Provenance: each value below was estimated by a machine-learned model emulating the named method, and none was calculated or measured. Some random noise has been added.

Applied to Bi at a site normally held by Si in the interfacial region of Pb/Si(001) (remark: an idealized interface), estimated r2SCAN gives the interfacial dopant segregation energy as -1.40 eV.
The estimated HSE06 data give the neutral-pair binding energy (positive when the pair is more stable than its separate neutral parts) for the 1NN complex of one N atom adsorbed on the sheet with substitutional Re on the W site in monolayer WS2 as 0.3 eV.
Note that the estimated HSE06 interstitial trapping energy for the complex formed when a single Zn interstitial joins a single Al4V defect in silicon (remark: all defects neutral) is 1.9 eV.
Modelling the TiN(001)-on-Mo-ended CuAl2-type Mo2B(001) interface carrying 6.5 atoms/nm² of C (remark: this method has passed no lab check, and failed one on pairs that react) with estimated r2SCAN+rVV10, one finds that the work of adhesion (energy per area to part the interface into relaxed surfaces, leaving the impurity where the energy is lower) is about 1.30 J/m².
Here the pair stabilization energy (energy saved by combining two neutral defects into a neutral complex) for the Fe interstitial next to a single S interstitial in 4H-SiC is given by estimated HSE06 as about 2.99 eV.
Going by estimated HSE06, the association energy (energy released on pairing, with all species neutral) for Al on the Ge sublattice next to F at an interstitial site in SiGe, ordered as zinc blende (the real alloy is random) should be 1.35 eV.
The estimated HSE06 value of the pair stabilization energy (energy saved by combining two neutral defects into a neutral complex) for a complex of Au at an interstitial site and Sb at a site normally held by Ge at nearest-neighbour separation in quartz-type GeO2 is 2.2 eV.
What does estimated r2SCAN give for the interfacial segregation energy of Sn at a site normally held by Si at the TiPt3/Si(111) interface (remark: an idealized interface)? about -0.09 eV.
For interstitial Zn and a substitutional Pd atom on neighbouring sites in germanium, the binding energy (cost of moving the two defects far apart, all species neutral) at the estimated HSE06 level of theory is 2.3 eV.
Estimated r2SCAN puts the segregation energy per atom (most stable interface position minus a position inside the semiconductor) for interstitial Cr at the junction of Y (hcp) and Si(110) (remark: an idealized interface) at about -2.8 eV.
Note that the estimated HSE06 defect-defect binding energy for SiGe, ordered as zinc blende (the real alloy is random) containing one Ru atom in an interstitial position and the Y-on-Ge substitution as nearest neighbours (remark: all defects neutral) is 2.6 eV.
The neutral complex binding energy for a defect pair in zinc-blende BAs with substitutional Co on the B site next to an interstitial Cl atom, according to estimated HSE06, is 2.0 eV.
Property: defect-pair binding energy; system: substitutional P on the Si site and an interstitial Cu atom side by side in Si (remark: all defects neutral); estimated HSE06 value: about 0.25 eV.
